ML estimates for known or invented materials (not calculations):

ML-r2SCAN predicts that Ba2Pd2Cu (No. 71) has an imaginary part of the interband dielectric function at 3 eV of 10.2.
ML-r2SCAN gives Sc2Fe4Si5 (Ibam) an imaginary part of the interband dielectric function at 3 eV of 15.3.